| compound | space group | case | theory | remark | result |
|---|---|---|---|---|---|
| Zn5InTe6 (zinc indium telluride) | P3m1, no. 156 | (10-10)-oriented surface | ML-r2SCAN | - | E_surf 0.27 J m⁻² |
| Hf2Co3 | Fddd | (013) surface | ML-r2SCAN | - | workfunction 4.08 eV |
| (10-11) intermetallic Ca10RhAl3 surface | P63/mmc, no. 194 | - | ML-r2SCAN | - | workfunction 2.78 eV |
| Li2BeH4 (lithium tetrahydridoberyllate) | P21/c, no. 14 | - | ML-r2SCAN | - | effective mass of electrons 0.79 m0 |
| K2V2SnRhSe5 | P21/c | at 300 K | ML-r2SCAN | - | lattice thermal conductivity κ_l in the absence of isotopic disorder 0.72 W/m·K |
| MgV2O6 | Pbcn | (111) surface, from the bulk band edges | ML-HSE06 | - | ionization energy 9.15 eV |
| BaNiGe3 (barium nickel germanide) | Cmcm, no. 63 | - | ML-r2SCAN | - | predicted energy band gap 0.00 eV |
| glassy antimony-tellurium-selenium (27 at.% Sb, 10 at.% Te and 63 at.% Se) | - | - | ML-r²SCAN+rVV10 | a learned potential made the glass | elastic modulus (E) 19.2 GPa |
| AuSn on InAlP2(110) | - | - | ML-r2SCAN | - | interface energy per unit area 0.64 J m⁻² |
| a-Si0.9La0.1N1.3 deposited on 4H-SiC | - | - | ML-r²SCAN with hybrid band edges | a learned potential made the glass; this method failed a lab check | electron tunneling barrier 1.21 eV |
| AlxGa1−xAs (x = 0.9375)/InxAl1−xAs (x = 0.3125) heterojunction, pseudomorphic on InP(001) | - | - | ML-HSE06 + SOC | this method failed a lab check | ΔE_v (Al0.9375Ga0.0625As relative to In0.3125Al0.6875As) -0.05 eV |
| (112) intermetallic BaPtAl surface | P4/nmm, no. 129 | - | ML-r2SCAN | - | workfunction 2.65 eV |
| RbLi2Tl2ScF8 | P-3m1, no. 164 | - | ML-r2SCAN | - | ε_∞ 2.66 |
| MgNiGe | P4/nmm | - | ML-r2SCAN | - | resistivity ρ at 300 K 16.8 micro-ohm cm |
| Ca2VN3 (calcium vanadium nitride) | Cmc21, no. 36 | (021)-oriented surface, from the bulk band edges | ML-r2SCAN | - | ionization energy 3.13 eV |
| InxGa1−xP (x = 0.5)/In0.125Ga0.875As0.375P0.625 heterojunction, pseudomorphic on AlAs(001) | - | - | ML-HSE06 + SOC | this method failed a lab check | ΔE_v (In0.5Ga0.5P relative to In0.125Ga0.875As0.375P0.625) -0.27 eV |
| glassy gallium-germanium-antimony-tellurium-selenium (14 at.% Ga, 7 at.% Ge, 10 at.% Sb, 55 at.% Te and 14 at.% Se) | - | - | ML-HSE06 | a learned potential made the glass | predicted gap without tail states 1.39 eV |
| CsHTeO3 | P-1 | - | ML-r2SCAN | - | modulus of elasticity in shear 9.6 GPa |
| CaMnO2 (calcium manganese oxide) | Fd-3m, no. 227 | V_{O} migration, ion charge: -2, path: the easiest | ML-HSE06 on a learned potential's paths | - | migration barrier 1.20 eV |
| La (lanthanum metal) | P63/mmc, no. 194 | silicon dissolved at low concentration | ML-r2SCAN | - | solution enthalpy referenced to the pure solute element -1.04 eV |
| glassy B-Ti-Al-Nb-O (cation ratio B:Ti:Al:Nb = 59:23:11:7) | - | - | ML-r²SCAN with HSE06's shift | a learned potential made the glass; this method failed a lab check | predicted Tauc band gap 4.44 eV |
| ZnTiO3 | R-3 | - | ML-r²SCAN+rVV10 | - | predicted energy band gap 3.51 eV |
| crystalline AuMo on amorphous Al2O3 with 7 O/nm² between them | - | - | ML-r2SCAN | a learned potential made the glass | unrelaxed W_ad 2.06 J m⁻² |
| LaScO3/KTaO3 on SrZr0.5Hf0.5O3(001) | - | - | an ML model of a dielectric-dependent hybrid + SOC | this method failed a lab check | ΔE_v (LaScO3 relative to KTaO3) -0.16 eV |